Machine-learning estimates, not calculations

Within ML-predicted r2SCAN+rVV10, W5Si3(110) [I4/mcm] on top of YZn(110) [Pm-3m] is found to have a W_sep of 3.28 J m⁻².
Pm-3m FeCo(110) on I4/mmm In(101) was studied in ML-predicted r2SCAN+rVV10, where its W_sep equals 2.49 J m⁻².
Within ML-predicted r2SCAN+rVV10, LaH2(110) [Fm-3m] on top of CaSnO3(100) [Pnma] (remark: this method failed a lab check: work of separation) is found to have a W_sep of 2.49 J m⁻².
TiSi2(111) [Fddd] on top of Nb(111) [Im-3m] was studied in ML-predicted r2SCAN+rVV10, where its W_sep equals 4.22 J m⁻².
Ti5Al2C3(0001) [R-3m] on top of TiRe(100) [Pm-3m] was studied in ML-predicted r2SCAN+rVV10, where its W_sep equals 5.11 J m⁻².
K(100) [Im-3m] on top of ZnSe(110) [F-43m] was studied in ML-predicted r2SCAN+rVV10 (remark: this method failed a lab check: work of separation), where its W_sep equals 0.66 J m⁻².
TaSe3(001) [P2_1/m] on top of Re(10-11) [P6_3/mmc] was studied in ML-predicted r2SCAN+rVV10, where its W_sep equals 2.71 J m⁻².
Within ML-predicted r2SCAN+rVV10, Cu2GeS3(010) [Cc] on top of CaF2(110) [Fm-3m] is found to have a W_sep of 0.77 J m⁻².